Rh5Ir4Pt (space group P4/mmm), neutral Rh vacancy, Rh-rich; ML-r2SCAN; defect formation enthalpy ΔHf 1.7 eV
chalcopyrite AgAlTe2, neutral aluminum vacancy (VAl), in the aluminum-rich limit; ML-r2SCAN+rVV10; defect formation enthalpy ΔHf 3.2 eV
Ca1 Mn1 Se2 (space group R-3m), neutral selenium vacancy (VSe), in the selenium-rich limit; ML-HSE06+D3; defect formation enthalpy ΔHf 4.3 eV
In2 Ir1 O1 Sc4 (space group P-1), neutral oxygen vacancy (VO), in the oxygen-rich limit; ML-r2SCAN; defect formation enthalpy ΔHf 6.5 eV
Mg1 Pd1 Y1 (space group P-62m), neutral yttrium vacancy (VY), in the yttrium-rich limit; ML-r2SCAN; defect formation enthalpy ΔHf 2.6 eV
Bi1 Ca3 N1 (space group Pm-3m), neutral nitrogen vacancy (VN), in the nitrogen-rich limit; ML-r2SCAN; defect formation enthalpy ΔHf 3.2 eV
As1 Ca1 P1 Si1 (space group Cc), neutral calcium vacancy (VCa), in the calcium-rich limit; ML-r2SCAN; defect formation enthalpy ΔHf 4.4 eV
C3 N1 Zr4 (space group Pm-3m), neutral carbon vacancy (VC), in the carbon-rich limit; ML-r2SCAN; defect formation enthalpy ΔHf 1.3 eV